ML estimates for known or invented materials:

| formula | symmetry | case | functional | remark | result |
|---|---|---|---|---|---|
| RbK2ScV2O8 | P-3m1 | - | ML-r2SCAN and HSE06 | - | static k value 11.7 |
| amorphous SiO2/HfO2 with an oxide layer of 75% Pb and 25% Mo | - | - | ML-DFT (r2SCAN) | a learned potential made the glass; this method failed a lab check; the HfO2 is largely crystalline | threshold voltage shift ΔVth -0.751 V |
| NbS2(0001) | P-6m2, no. 187 | - | ML-r2SCAN+rVV10 | - | surface energy γ 0.18 J/m² |
| AuLiTi(100) | Pnma, no. 62 | - | ML-DFT (r2SCAN) | - | work function φ 3.01 eV |
| Sc3Mg9Y3Ba9C4 | P4/mmm, no. 123 | - | ML-DFT (r2SCAN) | - | Drude plasma frequency 1.88 eV |
| Sr2NiLi3Ge4 | P-4m2 | - | ML-DFT (r2SCAN) | - | estimated band gap 0.00 eV |
| GaAlTe2 | P-6m2 | - | ML-r2SCAN+rVV10 | without LO-TO splitting | ω_max(Γ) 409 cm^-1 |
| TiNi2Ga deposited on AlGaAs2(001) | - | - | ML-r2SCAN with HSE06 band edges | this method failed a lab check | Schottky barrier height for electrons 0.74 eV |
| Pd20Si13 | C2 | - | ML-DFT (r2SCAN) | - | bulk modulus B0 170 GPa |
| ordered Mg0.5Cd0.5GeAs2 | I-4, no. 82 | interstitial Ni atom (Ni_{i}) | an ML model of the study of a defect (r2SCAN+rVV10, against HSE06's band edges) | further charges may be stable | defect formation energy at mid-gap under the most favorable growth conditions 1.76 eV |
| ordered ZnGe0.5Si0.5P2 | I-4, no. 82 | substitutional Ag impurity at the Zn site (AgZn) | ML-hybrid DFT (HSE06) | further charges may be stable | acceptor level (0/−) above Ev 0.21 eV |
| BaMnGe2SO9 | P3 | - | ML-DFT (r2SCAN) | - | estimated band gap 2.59 eV |
| HfCa2O2Se2 | C2/m, no. 12 | - | ML-DFT (r2SCAN) | - | average electron effective mass 0.72 m_e |
| CoNb2Mg6 | P4/nmm, no. 129 | - | ML-r2SCAN+rVV10 | - | E_f 0.01 eV atom⁻¹ |
| CaZn2GeTe4 | I-42m, no. 121 | Ca-site vacancy (VCa) | ML-r2SCAN+rVV10 with HSE06 band edges | further charges may be stable | acceptor level (0/−) above Ev 0.15 eV |
| orthorhombic BaTiO3(100)/NaBiO3(0001) junction | - | - | ML-r2SCAN+rVV10 with HSE06 band edges | - | valence band offset ΔEv (positive if lower in NaBiO3) 1.37 eV |
| Al0.25Ga0.75As0.4375Sb0.5625/In0.875Ga0.125As0.5625P0.4375 interface, coherently strained to (001)-oriented Zn0.625Cd0.375Se | - | - | ML-HSE06 + spin-orbit coupling | this method failed a lab check | conduction band offset ΔEc (positive if lower in Al0.25Ga0.75As0.4375Sb0.5625) -0.73 eV |
| Hf | P6_3/mmc, no. 194 | dilute Se impurity | ML-DFT (r2SCAN) | - | solution energy referenced to the solute's elemental chemical potential -0.31 eV |
| FeMnMg30O32 | P4/mmm, no. 123 | Mn_Fe + Fe_Mn antisite pair, charge: 0 | ML-r2SCAN+U | - | ΔE for site exchange of a nearby atom pair 0.05 eV |
| LiMnBiO4 | Cmcm | - | ML-r2SCAN+U | - | G-modulus 53 GPa |
| LiK7Se | P-6m2, no. 187 | - | ML-DFT (r2SCAN) | - | E_f -0.38 eV atom⁻¹ |
| C11H10N3 | P1, no. 1 | - | ML-r2SCAN+rVV10 | - | estimated band gap 2.49 eV |
| a-Ga-Te-S (38 at.% Te and 5 at.% S, balance Ga) | - | - | ML-r2SCAN+rVV10 | a learned potential made the glass | mass density 5.32 g/cc |
| PtTmSb | F-43m, no. 216 | substitutional O impurity at the Sb site (OSb), under the most favorable growth conditions for the defect | ML-r2SCAN with HSE06 band edges | further charges may be stable | defect formation energy at mid-gap 4.31 eV |
| Fm-3m Ag(110) on Cm InGa3N4(010) [wurtzite (11-20)] | - | - | ML-r2SCAN+rVV10 with HSE06 band edges | this method failed a lab check | Schottky barrier height for electrons 0.53 eV |
| Ga0.125In0.875P/InP0.3125As0.6875 interface, coherently strained to (001)-oriented InAs | - | - | ML-HSE06 + spin-orbit coupling | this method failed a lab check | valence band offset ΔEv (positive if lower in InAs0.6875P0.3125) -0.10 eV |
| Ga7YSb8 | F-43m | interstitial Sb, in the growth that favours it most | ML-r2SCAN+rVV10 with HSE06 band edges | further charges may be stable | defect formation energy at mid-gap 2.45 eV |
| In0.625Ga0.375As0.5625Sb0.4375/GaSb0.75P0.25 interface, coherently strained to (001)-oriented GaSb | - | - | ML-HSE06 + spin-orbit coupling | this method failed a lab check | valence band offset ΔEv (positive if lower in GaP0.25Sb0.75) -0.19 eV |
| VNi2Ga deposited on H-terminated diamond(111) | - | - | ML-DFT (r2SCAN) | - | interface energy 0.50 J/m² |
| Li2RhF5 | I4_1/amd, no. 141 | - | ML-DFT (r2SCAN) | - | average electron effective mass 2.30 m_e |
| V-ended V2AlC(0001)/CuPd(110) interface | - | - | ML-r2SCAN+rVV10 | this method failed a lab check | work of separation 4.87 J/m² |
| Sc2Ti9CrN9 | Cmcm | - | ML-DFT-PBEsol | - | G-modulus 161 GPa |